These calculated values have been blurred a little, so none is exact

Within approximate HSE06, Al at a Si site paired with a Na_i interstitial in alpha-quartz SiO2 (P3221) is found to have a fixed-charge binding energy for Al_Si(0) + Na_i(+1) → Al_Si–Na_i(+1) of 0.51 eV.
The Nb-on-Zr substitution in the first coordination shell of one C atom in place of a host O atom in baddeleyite (ZrO2) was studied in approximate HSE06, where its binding energy at E_F = mid-gap equals 0.51 eV.
The 1NN complex of P occupying one N site with Fe substituting for Ga in wurtzite GaN was studied in approximate HSE06, where its binding energy (positive if they attract) (Fermi level at the valence band's top) equals 1.24 eV.
The first-neighbour pair formed by In occupying one Si site and an interstitial Cu atom in c-Si was studied in approximate HSE06, where its binding energy when E_F lies at mid-gap equals 0.71 eV.
Within approximate HSE06, beryllium on the silicon site paired with beryllium substituting for silicon in 4H-SiC (remark: Be_Si–Be_Si(0) may not be converged; Be_Si–Be_Si can rearrange into a lower defect) is found to have a binding energy, neutral complex from neutral partners of 0.24 eV.